1. Sc2GeO5 in P-1, (001) surface: an ML model of the study of adsorption in HSE06 (starting from r2SCAN's structures) ΔE_ads(OH) at the HSE06 level 2.0 eV
2. TiN(001) bonded to ZrO2(110) (polar orthorhombic hafnia type): ML-r2SCAN+rVV10 with HSE06 band edges n-type SBH 1.5 eV
3. amorphous N58B28Fe14: ML-DFT (r2SCAN) (remark: a learned potential made the glass) density (d) 3.7 g/cm3
4. BaO2(001)/Bi2Te3(0001) heterostructure: ML-r2SCAN+rVV10 with HSE06 band edges barrier height for holes going from the film to the substrate -0.4 eV
5. orthorhombic Ag2(OH)I in Pnma, no. 62, iodine vacancy: ML-r2SCAN with HSE06 band edges (remark: further charges may be stable) trap level Et − Ev (0/-1) 1.8 eV
6. Sn(100) bonded to rutile-structured MgF2(100): ML-r2SCAN+rVV10 (remark: this method failed a lab check) work of separation 0.2 J/m2
7. (001)-oriented tetragonal PtCuZn2 surface in P4/nmm, no. 129: ML-DFT (r2SCAN) vacuum work function 4.0 eV
8. C21H34O4SSi in P1: ML-DFT (r2SCAN) isotope-pure κph at T = 300 K, averaged over directions (BTE, r2SCAN) 1.2 W/m-K
9. (110)-oriented monoclinic Ru(BH4)2 surface in C2/c, no. 15: ML-r2SCAN+U surface energy per unit area 0.1 J/m2
10. (10-11)-oriented rhombohedral PdZrF6 surface in R-3, no. 148: ML-DFT (r2SCAN) surface energy per unit area 0.5 J/m2
11. tetragonal Ca3LaTi4N8 in P4mm, no. 99: ML-hybrid DFT (HSE06) predicted bandgap 0.0 eV
12. KI(110)/VN(100) junction: ML-r2SCAN+rVV10 (remark: this method failed a lab check) work of separation 0.4 J/m2
13. monoclinic NaSbI4 in P2/c, no. 13: ML-r2SCAN+rVV10 hole effective mass mh* 1.5 mₑ
14. tetragonal ordered Mg0.2Zn0.8Te in I-4m2, no. 119: ML-hybrid DFT (HSE06) predicted bandgap 2.4 eV
15. monoclinic Mg3V5O12 in C2/c, no. 15: ML-r2SCAN+U electron band mass 6 mₑ
16. KCdCrF6 in P-31c: ML-r2SCAN+U+rVV10 enthalpy of formation -2.9 eV atom⁻¹
17. amorphous Co67B12Ni13W8: ML-DFT (r2SCAN) (remark: a learned potential made the glass; the modulus is about 15% above a fully relaxed glass's) Young's modulus E 170 GPa
18. (001)-oriented tetragonal PtZn3 surface in I4/mmm, no. 139: ML-DFT (r2SCAN) r2SCAN-calculated nitrogen adsorption energy ΔE_N 0.9 eV
19. orthorhombic CaMg3Pt2 in Pmc21, no. 26: ML-DFT (r2SCAN) unscreened plasma frequency 4.4 eV
20. Y5Mg in P-31m: ML-DFT (r2SCAN) shear elastic modulus 24 GPa
21. orthorhombic BaPt5Ge3 in Cmcm, no. 63: ML-DFT (r2SCAN) predicted bandgap 0.0 eV
22. monoclinic CuPtSe4 in P2/m, no. 10: ML-r2SCAN+rVV10 bulk modulus B0 53 GPa
23. cubic silicon in Im-3m, no. 229, dilute solid solution of tin: ML-DFT (r2SCAN) solution enthalpy referenced to the pure solute element 1.4 eV
24. amorphous Ti85Fe15 oxynitride with 48% N: ML-DFT (r2SCAN) (remark: a learned potential made the glass) static k value 34
25. (221)-oriented cubic technetium mononitride surface in Pm-3m, no. 221: ML-DFT (r2SCAN) surface energy per unit area 2.0 J/m2
26. (023)-oriented orthorhombic MgGe2O5 surface in Cmcm, no. 63: ML-r2SCAN+rVV10 E_vac − E_VBM 7.2 eV
27. α-In2Se3 monolayer (octahedral In down)/NbS2: ML-r2SCAN+rVV10 with HSE06 band edges (remark: this method failed a lab check) n-type SBH 0.7 eV
28. orthorhombic MgPo2 in Pnnm, no. 58, magnesium vacancy: ML-r2SCAN with HSE06 band edges (remark: further charges may be stable) trap level Et − Ev (+1/0) 0.0 eV
29. orthorhombic MnTe2S5 in Pbcn, no. 60: ML-r2SCAN+U and HSE06 static dielectric constant κ 16
30. interface of CdSe0.5S0.5 with In0.625Ga0.375As0.6875Sb0.3125, strained to InP (110): ML-HSE06 + spin-orbit coupling (remark: this method failed a lab check) barrier height for electrons going from the first layer to the second layer 0.1 eV
31. monoclinic sodium bismuth tungstate in C2/c, no. 15, neutral oxygen vacancy, O-rich: ML-DFT (r2SCAN) ΔEf 4.7 eV
32. (011)-oriented orthorhombic InSn2Te4 surface in C222, no. 21: ML-r2SCAN+rVV10 vacuum work function 4.8 eV